Approximate values: calculated results with some random noise added.

With exchange and correlation described by approximate r²SCAN+rVV10 with HSE06 band edges, the hole barrier for HoMg(100) [Pm-3m] on a ZrOS(100) [P213] substrate (remark: this method failed a lab check: a barrier's change between two metals on one substrate; 4f levels left out) is about 2.7 eV.
Using approximate r²SCAN with HSE06 band edges, we find that the hole barrier for the RhSb–diamond(110) interface (remark: this method failed its lab check) is 1.10 eV.
For the Ca5Au3–Ge(111) interface (remark: this method failed its lab check), the hole barrier expected from approximate r²SCAN with HSE06 band edges is -0.10 eV.
With approximate r²SCAN+rVV10 with HSE06 band edges, the hole barrier for PdCoO2(0001) [R-3m] on a MnF2(101) [P42/mnm] substrate (remark: this method failed a lab check: a barrier's change between two metals on one substrate) is 3.05 eV.
Evaluating the hole barrier for Nb0.7Ga0.3O2.2 on a 4H-SiC substrate (remark: a learned potential made the glass) with approximate r²SCAN with hybrid band edges gives 2.4 eV.
For the ScSi–Si(110) interface, with interfacial Pt (remark: this method failed its lab check), approximate r²SCAN with HSE06 band edges gives the hole barrier as about 0.4 eV.
At the approximate r²SCAN+rVV10 with HSE06 band edges level, the hole barrier for Sb2Te(0001) [P-3m1] on a Sr3GeO(010) [Pnma] substrate (remark: this method failed a lab check: a barrier's change between two metals on one substrate) is about 0.1 eV.
Checked the approximate r²SCAN+rVV10 with HSE06 band edges hole barrier for SrSn(111) [Cmcm] on a SrTiO3(110) [Pm-3m] substrate (remark: this method failed a lab check: a barrier's change between two metals on one substrate) and got 3.34 eV.
Our approximate r²SCAN with HSE06 band edges estimate of the hole barrier for the ZrO2/crystalline NbZrC2 interface, interfacial oxygen 7 nm⁻² (remark: a learned potential made the glass; doubtful) is 4.54 eV.
If you need the hole barrier for Zr0.6Ca0.4O1.6 on a GaN substrate (remark: a learned potential made the glass), approximate r²SCAN with hybrid band edges gives 1.06 eV.
With exchange and correlation described by approximate r²SCAN+rVV10 with HSE06 band edges, the hole barrier for the 1L h-BN/RuAl(110) interface is 3.01 eV.
